Estimates, from a fitted model

# ML-estimated room-temperature thermal conductivity [W/(m K)]; ML-estimated bulk modulus B [GPa]
BaFe2O2.77Se0.23, 2.11 84
La3B5O12, 4.86 131
K3 P3 S15 Tb4, 1.26 31.9
S5 Zr1, 4.09 23.2
PTeS4, 1.76 16.9
Cr2K0.3Li0.7O4, 4.21 127
Li2 Sn1 Te3, 1.81 22.1
BiDySe3, 0.73 45.8